Properties predicted by machine learning for known or invented materials (not simulated directly)

| Formula | Symmetry | Theory | Smallest vertical gap relative to the band gap E$_g$, both from DD-r2SCANH [eV] |
|---|---|---|---|
| InCd$_2$Se$_2$S$_2$ | Amm2, #38 | ML-DD-r²SCANH with spin-orbit coupling | 0.017 |
| Ag$_3$AsPClO$_5$ | C2/m, #12 | ML-DD-r²SCANH with spin-orbit coupling | 0.229 |
| Pb$_2$Rb$_2$Ge$_2$O$_7$ | P-3m1, #164 | ML-DD-r²SCANH with spin-orbit coupling | 0.212 |
| ordered In$_{2.5}$Ga$_{2.5}$AuSe$_4$S$_4$ | Cmm2, #35 | ML-DD-r²SCANH with spin-orbit coupling | 0.002 |
| Fe$_2$Al$_3$K$_{15}$As$_{10}$ | P6$_3$/mcm, #193 | ML-DD-r²SCANH with spin-orbit coupling | 0.034 |
| TlSbO$_3$ | R-3, #148 | ML-DD-r²SCANH with spin-orbit coupling | 0.318 |
| Ra2Ta2O7 | P4/n | ML-DD-r²SCANH with spin-orbit coupling | 0.038 |
| ordered Al$_{0.75}$Ga$_{0.25}$N | Cm, #8 | ML-DD-r²SCANH | 0.006 |
| ZrZn$_2$O$_4$ | P4$_3$22, #95 | ML-DD-r²SCANH with spin-orbit coupling | 0.008 |
| PdHfC$_2$O$_8$ | R-3, #148 | ML-DD-r²SCANH | 0.026 |
| Bi$_4$Ba$_3$O$_9$ | R32, #155 | ML-DD-r²SCANH | 0.031 |
| Cu$_2$SeO$_4$ | Fddd, #70 | ML-DD-r²SCANH with spin-orbit coupling | 0.046 |